Estimates, from a fitted model

Columns: ML-estimated band gap [eV]; ML-estimated heat conductivity [W/m·K]; ML-estimated mean atomic volume [Å³/atom]; ML-estimated formation enthalpy [eV per atom]; ML-estimated melting point T_m [K]
CsCd2CaTe4 is 1.8 0.497 36 -0.98 1150
LiSmAs2S6 (P21/c) is 2.0 0.85 22 -0.92 936
K3Te6H9Rh4O24 is 2.6 1.39 12.8 -1.21 876
CrSBr0.95O0.05 is 1.5 4.45 22 -0.99 1118
Ti1.84Pr2Ge0.16O7 (Fd-3m) is 3.6 1.85 12.2 -3.55 1939
Rb0.47K0.53F (P4/nmm) is 10.1 2.03 21 -2.92 1029
In2SiAg2S6 is 2.4 0.72 22 -0.63 1173
CsP2AsS6 is 2.8 0.96 26 -0.58 746